# Estimates from a network trained on simulations for possibly hypothetical materials (not calculations)

| Compound | Symmetry | Case | Method | Remark | Ionisation energy [eV] |
|---|---|---|---|---|---|
| CuZn4O5 | Pnnm | (510) surface | ML-r2SCAN+U | - | 5.5 |
| triclinic RbV$_7$O$_{16}$(101) | P1 | - | ML-r2SCAN | - | 5.3 |
| orthorhombic La$_2$ZnS$_4$(100) | Pnma | - | ML-r2SCAN+rVV10 | - | 6.1 |
| orthorhombic BaAlGaO$_4$(130) | Pnma | - | ML-r2SCAN | - | 5.4 |
| NiMoO4 | I41/amd | (100) surface | ML-r2SCAN+rVV10 | - | 7.6 |
| NH4SCN | P21/c | (100) surface | ML-r2SCAN+rVV10 | - | 5.6 |
| monoclinic Mg$_3$TeO$_6$(10$\bar{1}$) | P2$_1$/c | - | ML-r2SCAN | - | 6.3 |
| LiVF5·H2O | C2 | (001) surface | ML-r2SCAN+U+rVV10 | - | 6.3 |
| trigonal Cd(OCN)$_2$(01$\bar{1}$3) | P$\bar{3}$m1 | - | ML-r2SCAN | - | 6.7 |
| trigonal K$_2$BaO$_2$(0001) | P$\bar{3}$m1 | - | ML-LDA | - | 1.4 |
| K2Zn3Ag2S5 | Ibam | (110) surface | ML-r2SCAN | - | 4.8 |
| K2NaInP2 | Ibam | (141) surface | ML-r2SCAN | - | 3.1 |
| K14TlY10Sc5S30 | C2/m | (100) surface | ML-r2SCAN+rVV10 | - | 3.9 |
| monoclinic K$_6$Sn$_2$O$_7$(10$\bar{2}$) | P2$_1$/c | - | ML-r2SCAN | - | 3.8 |
| triclinic BaLa$_2$Se$_4$(1$\bar{1}$0) | P1 | - | ML-r2SCAN+rVV10 | - | 4.9 |
| triclinic Er(OH)$_2$Cl(001) | P$\bar{1}$ | - | ML-r2SCAN+rVV10 | 4f levels left out | 7.5 |
| tetragonal AlPS$_4$(100) | I4$_1$md | - | ML-r2SCAN | - | 6.2 |
| hexagonal Li$_2$Sr$_2$AsP(0001) | P$\bar{6}$m2 | - | ML-r2SCAN | - | 2.6 |
| Si3Ag2Hg2Te2SeS6 | P1 | (010) surface | ML-r2SCAN | - | 5.9 |
| tetragonal Ra$_2$NiN$_2$(110) | I4/mmm | - | ML-r2SCAN | - | 2.9 |
| monoclinic Mn$_2$SiO$_4$(001) | P2$_1$/c | - | ML-r2SCAN | - | 5.2 |
| Lu6Hf3N10 | C2/m | (100) surface | ML-r2SCAN+rVV10 | - | 3.6 |
| orthorhombic Y$_2$ScH$_3$O$_3$(010) | Imm2 | - | ML-r2SCAN+rVV10 | - | 5.7 |
| orthorhombic K$_3$WN$_3$(100) | Cmcm | - | ML-r2SCAN | - | 1.7 |
| PmN | Fm-3m | (100) surface | ML-r2SCAN | 4f levels left out | 3.1 |
| orthorhombic Li$_3$TiO$_3$(101) | Pnma | - | ML-r2SCAN+U | - | 2.2 |
| monoclinic Y$_2$ZnCdSb$_2$S$_2$(110) | C2/c | - | ML-r2SCAN+rVV10 | - | 4.5 |
| triclinic GeB$_2$O$_5$(110) | P1 | - | ML-r2SCAN | - | 8.3 |
| rhombohedral CaAgSn$_2$O$_6$(0001) | R$\bar{3}$ | - | ML-r2SCAN | - | 5.6 |
| monoclinic MgAlBO$_4$(001) | P2$_1$/m | - | ML-r2SCAN | - | 6.8 |
| Zn2V2O7 | P-1 | (010) surface | ML-r2SCAN | - | 7.6 |
| tetragonal LaAgTa$_2$O$_7$(001) | I$\bar{4}$m2 | - | ML-r2SCAN | - | 6.0 |